Values estimated by a neural network for possibly hypothetical materials (not calculations)

[ML-r²SCAN] Nb32Ge15B [Cm]: ε2 at 1.25 eV excluding the intraband (Drude) term = 37